ML estimates.

At the ML-r2SCAN+rVV10 with HSE06 band edges level, Sb(0001) on top of Hf-terminated SrHfO3(010) (orthorhombic perovskite type) shows an electron Schottky barrier of 3.4 eV.

At the ML-r²SCAN level, Nb3Ge on Ga2AsSb(110) shows a γ_int of 0.6 J/m2.

At the ML-r²SCAN level, crystalline HfN on amorphous HfO2 (remark: a learned potential made the glass; this method failed a lab check) shows a metal gate effective work function of 3.5 eV.

According to ML-r²SCAN, HgCu2CS4 in Pmn21 has an average lattice thermal conductivity κ_L at 300 K without isotope scattering (Boltzmann transport equation, r2SCAN) of 1.1 W/(m·K).

At the ML-r2SCAN+rVV10 level, amorphous Al70Ti22Hf8 oxide (remark: a learned potential made the glass) shows a Young modulus of 155 GPa.

At the ML-r2SCAN with HSE06 band edges level, ScRh deposited on Si(111) (remark: this method failed a lab check) shows an electron Schottky barrier of 0.3 eV.

At the ML-r²SCAN level, GaZnCuS3 in C2221 shows a high-frequency dielectric constant of 6.7.

According to ML-r2SCAN+rVV10, a Cd(0001) contact to 1L-MoS2 has an unrelaxed interfacial cleavage energy of 0.5 J/m2.

According to ML-r²SCAN, the (11-20) facet of Na2ICl in R-3m has a VBM depth below vacuum of 5.9 eV.

At the ML-r²SCAN level, Li2LaGe2 in I41md shows a resistivity ρ at 300 K of 38 micro-ohm cm.

According to ML-r2SCAN+D3, Ge36S42Te22 glass (remark: a learned potential made the glass) has an estimated band gap excluding tail states of 1.4 eV.

At the ML-r2SCANh level, Hf2Zn3SnO9 in P-62m shows a total (electronic + ionic) dielectric constant of 16.